Crystal & Theory & Electron barrier [eV] \\
\hline
Pt(111) on YF3(111) (β-YF3 structure) & ML-r2SCAN+rVV10 with HSE06 band edges & 5.29 \\
TiN(001) on KMgF3(110) (cubic perovskite structure) & ML-r2SCAN+rVV10 with HSE06 band edges & 1.99 \\
Zn(0001) bonded to In2O3(0001) (corundum structure) & ML-r2SCAN+rVV10 with HSE06 band edges & -0.38 \\
CuAu(101) bonded to TiO2-ended SrTiO3(001) (cubic perovskite structure) & ML-r2SCAN+rVV10 with HSE06 band edges & 0.42 \\
Fe(110) bonded to BaSO4(001) (baryte structure) & ML-r2SCAN+rVV10 with HSE06 band edges & 3.59 \\
NiAl(110) bonded to K-ended KMgF3(001) (cubic perovskite structure) & ML-r2SCAN+rVV10 with HSE06 band edges & 4.36 \\
Pb(111) bonded to LaPO4(010) (monazite structure) & ML-r2SCAN+rVV10 with HSE06 band edges & 3.36 \\
Re(0001) bonded to CeO2(110) (fluorite structure) & ML-r2SCAN+rVV10 with HSE06 band edges & 0.71 \\
Sb(0001) on MgCO3(10−14) (calcite structure) & ML-r2SCAN+rVV10 with HSE06 band edges & 2.97 \\
Fe(110) bonded to NaF(001) (rock salt structure) & ML-r2SCAN+rVV10 with HSE06 band edges & 3.39 \\
NiAl(110) bonded to SnO2(100) (rutile structure) & ML-r2SCAN+rVV10 with HSE06 band edges & -0.47 \\
Cu3Au(111) bonded to Na2O(111) (antifluorite structure) & ML-r2SCAN+rVV10 with HSE06 band edges & 2.55 \\
Pt(001) bonded to Sb2O3(100) (valentinite structure) & ML-r2SCAN+rVV10 with HSE06 band edges & 1.75 \\
K(110) bonded to ZnTiO3(0001) (ilmenite structure) & ML-r2SCAN+rVV10 with HSE06 band edges & 0.74 \\
Zr(0001) bonded to NaTaO3(120) (orthorhombic perovskite structure) & ML-r2SCAN+rVV10 with HSE06 band edges & -0.07 \\
Ni(111) bonded to LaAlO3(10−14) (rhombohedral perovskite structure) & ML-r2SCAN+rVV10 with HSE06 band edges & 1.67 \\
RuAl(110) bonded to BeAl2O4(101) (olivine structure) & ML-r2SCAN+rVV10 with HSE06 band edges & 4.51 \\
Pt3Sn(111) bonded to ZrO2(111) (baddeleyite structure) & ML-r2SCAN+rVV10 with HSE06 band edges & 1.85 \\
Au(111) on MgCO3(10−14) (calcite structure) & ML-r2SCAN+rVV10 with HSE06 band edges & 3.50 \\
TiN(001) bonded to TiO2-ended SrTiO3(001) (cubic perovskite structure) & ML-r2SCAN+rVV10 with HSE06 band edges & -0.02 \\
Fe(110) on HfGeO4(112) (scheelite structure) & ML-r2SCAN+rVV10 with HSE06 band edges & 2.54 \\
Rh(001) bonded to PbF2(110) (fluorite structure) & ML-r2SCAN+rVV10 with HSE06 band edges & 2.70 \\
Rh(001) bonded to KCl(110) (rock salt structure) & ML-r2SCAN+rVV10 with HSE06 band edges & 2.57 \\
Tl(0001) bonded to YOF(0001) (rhombohedral oxyfluoride structure) & ML-r2SCAN+rVV10 with HSE06 band edges & 2.44 \\